Estimated by a model fitted to DFT

Task: estimate the surrogate HSE06 result for Fe on the Zn sublattice directly beside Sr at a site normally held by Zn in zincite (ZnO).
Answer: binding energy evaluated at mid-gap 0.14 eV

Task: estimate the surrogate HSE06 result for the Y_Ga-Cu_i pair in β-Ga2O3 (C2/m).
Answer: binding energy with the Fermi level at mid-gap 0.15 eV

Task: estimate the ML-predicted r2SCAN result for N_F–V_F pair in the -1 charge state in orthorhombic YF3.
Answer: rate-limiting migration barrier 1.38 eV

Task: estimate the ML-predicted HSE06 result for the In_La-W_Al complex in rhombohedral perovskite LaAlO3 (remark: shallow levels aren't counted).
Answer: -1/-2 ionization level above the VBM 5.23 eV

Task: estimate the estimated HSE06 result for Re on Hf's site next to Sc on Hf's site in monoclinic HfO2 (remark: shallow levels aren't counted).
Answer: thermodynamic charge transition level (+1/0) from the valence band 2.8 eV

Task: estimate the ML-predicted HSE06 result for the Ag_Si-Fe_i pair in diamond cubic Si.
Answer: pair binding energy (Ag_Si(0) + Fe_i(+1) → Ag_Si–Fe_i(+1)) 0.87 eV

Q: What does ML-estimated HSE06 give for C at an interstitial site directly beside Ca substituting for Mo in 2H-MoS2 (P63/mmc)?
A: The binding energy (positive if they attract) (Ca_Mo(-2) + C_i(+1) → Ca_Mo–C_i(-1)) is 1.53 eV.

Task: estimate the ML-estimated HSE06 result for F at an O site beside C on the O site in rutile TiO2.
Answer: charge-conserving binding energy for C_O(+4) + F_O(+1) → C_O–F_O(+5) 0.08 eV

Task: estimate the ML-predicted HSE06 result for Sb interstitial carrying total charge 0 in Ge (Fd-3m) (diamond-cubic).
Answer: migration barrier 0.76 eV

Q: What does ML-estimated HSE06 give for Be at a site normally held by Zr and substitutional Mg on the Zr site on neighbouring sites in monoclinic ZrO2?
A: The reaction energy gain for Be_Zr(0) + Mg_Zr(0) → Be_Zr–Mg_Zr(0) is 1.4 eV.

Q: What does estimated HSE06 give for interstitially diffusing O, q = +2 in SiC (P63mc) (4H)?
A: The migration barrier is 3.25 eV.

Q: What does estimated HSE06 give for a complex of B on the Si site and a missing Si atom in beta-Si3N4 (P63/m)?
A: The fixed-charge binding energy (q = -5) is -1.72 eV.

Q: What does ML-estimated HSE06 give for the Nb_Mg-Be_i pair in rock-salt MgO?
A: The binding energy (positive if they attract) (Nb_Mg(+1) + Be_i(+2) → Nb_Mg–Be_i(+3)) is -0.64 eV.

Task: estimate the surrogate HSE06 result for interstitial Na as a nearest neighbour of one As atom in place of a host C atom in cubic diamond (C) (remark: shallow levels aren't counted).
Answer: +2/+1 charge-state transition energy above the VBM 3.44 eV

Task: estimate the surrogate HSE06 result for Ag on Ga's site next to Mn on Ga's site in wurtzite GaN (P63mc).
Answer: reaction energy gain for Ag_Ga(-2) + Mn_Ga(0) → Ag_Ga–Mn_Ga(-2) 0.35 eV

Task: estimate the surrogate HSE06 result for N on F's site next to interstitial H in fluorite CaF2 (remark: shallow levels aren't counted).
Answer: location of ε(0/-1) above the valence band edge 3.92 eV